Estimates, from a fitted model

For each compound: ML-estimated energy gap [electron volts]; ML-estimated heat of formation [eV/atom]; ML-estimated rigidity modulus [GPa]; ML-estimated average volume per atom [Å³ per atom]; ML-estimated heat conductivity [W/(m K)]
Sb0.1C0.9, 2.31 0.33 81 10.85 49.7
AgP2S6Sb, 1.99 -0.29 15.0 22.0 1.00
CsSiTe3, 1.40 -0.61 6.2 38.7 0.65
CdMoN13Na3P6, 3.04 -0.63 62 12.23 6.1
AlCuH4, 3.13 0.02 20.2 9.74 3.36
Cu1.68Bi0.32O, 1.48 -0.61 15.3 14.34 1.47
AlSiAgS4, 3.63 -0.90 21.2 21.4 0.89
Ba2.88Sr0.12O4 (space group P4_2/mbc, tetragonal), 3.17 -2.61 28.3 19.70 1.06